These calculated values have been blurred a little, so none is exact

Formula & Case & Method & Remark & Binding energy of the pair in charge state +2 [eV] \\
\hline
monoclinic HfO2 & Sc_Hf substitutional defect directly beside Mg occupying one Hf site & approximate HSE06 & the host may rearrange around Mg_Hf–Sc_Hf(+2); the host may rearrange around Mg_Hf(+1); the host may rearrange around Sc_Hf(+1) & 0.64 \\